amorphous In80Sn20 oxide / ML-r2SCAN+rVV10 (remark: a learned potential made the glass) / mean bond length ⟨d⟩: 2.143 Å
amorphous Ti69Si25Zr6 oxide / ML-r2SCAN+rVV10 (remark: a learned potential made the glass) / mean bond length ⟨d⟩: 1.873 Å
a-Si₀.₇₆B₀.₁₉Ca₀.₀₅Ox / ML-r2SCAN+rVV10 (remark: a learned potential made the glass) / mean bond length ⟨d⟩: 1.638 Å
a-Al₀.₆₂Hf₀.₁₉Si₀.₁₉O₁.₆₉ / ML-r2SCAN+rVV10 (remark: a learned potential made the glass) / mean bond length ⟨d⟩: 1.855 Å
amorphous In68Hf17Al15 oxide / ML-r2SCAN+rVV10 (remark: a learned potential made the glass) / mean bond length ⟨d⟩: 2.103 Å
a-Ta₀.₃₆Lu₀.₂₃La₀.₂₁Al₀.₂O₁.₈₆ / ML-r2SCAN+rVV10 (remark: a learned potential made the glass) / mean bond length ⟨d⟩: 2.159 Å
amorphous Al42Si39La19 oxide / ML-r2SCAN+rVV10 (remark: a learned potential made the glass) / mean bond length ⟨d⟩: 1.952 Å
amorphous Sb17Se65As18 / ML-r2SCAN+rVV10 (remark: a learned potential made the glass) / mean bond length ⟨d⟩: 2.522 Å
a-In₀.₆Zn₀.₃₂Nb₀.₀₈O₁.₄₂ / ML-r2SCAN+rVV10 (remark: a learned potential made the glass) / mean bond length ⟨d⟩: 2.102 Å
amorphous Zn79Al14Nb7 oxide / ML-r2SCAN+rVV10 (remark: a learned potential made the glass) / mean bond length ⟨d⟩: 1.956 Å
a-CH (atomic ratio C:H = 83:17, 2.910 g/cc) / ML-r2SCAN+rVV10 (remark: a learned potential made the glass) / mean bond length ⟨d⟩: 1.505 Å
amorphous Al19H32C18N31 at 2.510 g/cm³ / ML-r2SCAN+rVV10 (remark: a learned potential made the glass) / mean bond length ⟨d⟩: 1.641 Å
a-Si₀.₆₁As₀.₂Mg₀.₁₉ / ML-r2SCAN+rVV10 (remark: a learned potential made the glass) / mean bond length ⟨d⟩: 2.512 Å
Fe₀.₇₈P₀.₁₁B₀.₁₁ amorphous alloy / ML-r2SCAN (remark: a learned potential made the glass) / mean bond length ⟨d⟩: 2.511 Å
a-Mn₀.₆P₀.₂₄H₀.₁₆ (1.727 g/cc) / ML-r2SCAN+rVV10 (remark: a learned potential made the glass) / mean bond length ⟨d⟩: 2.342 Å
a-SiH (atomic ratio Si:H = 73:27, 1.953 g/cc) / ML-r2SCAN+rVV10 (remark: a learned potential made the glass) / mean bond length ⟨d⟩: 2.359 Å
a-Zr₀.₇₆H₀.₂₄ (2.053 g/cc) / ML-r2SCAN+rVV10 (remark: a learned potential made the glass) / mean bond length ⟨d⟩: 2.685 Å
amorphous aluminum boron oxynitride (Al₀.₉₂B₀.₀₈O₀.₇₆₆N₀.₄₉) / ML-r2SCAN+rVV10 (remark: a learned potential made the glass) / mean bond length ⟨d⟩: 1.814 Å
amorphous Si78Ca22 oxynitride with 24% N / ML-r2SCAN+rVV10 (remark: a learned potential made the glass) / mean bond length ⟨d⟩: 1.892 Å
a-Fe₀.₅₉B₀.₄₁ (1.626 g/cc) / ML-r2SCAN+rVV10 (remark: a learned potential made the glass) / mean bond length ⟨d⟩: 2.220 Å
amorphous Lu40Si37Ta23 oxide / ML-r2SCAN+rVV10 (remark: a learned potential made the glass) / mean bond length ⟨d⟩: 2.006 Å
amorphous Ge13Te56Se31 / ML-r2SCAN+rVV10 (remark: a learned potential made the glass) / mean bond length ⟨d⟩: 2.610 Å
a-Ge₀.₃₅Ga₀.₃₃Se₀.₃₂ / ML-r2SCAN+rVV10 (remark: a learned potential made the glass) / mean bond length ⟨d⟩: 2.472 Å
a-Al₀.₉₄P₀.₀₆Ox / ML-r2SCAN+rVV10 (remark: a learned potential made the glass) / mean bond length ⟨d⟩: 1.792 Å